Values estimated by a neural network for known or invented materials (not simulated directly)

We ran ML-r2SCAN meta-GGA on a MoNi3 contact on InAlAs2 (001) and found that its interface energy is 0.8 J/m^2.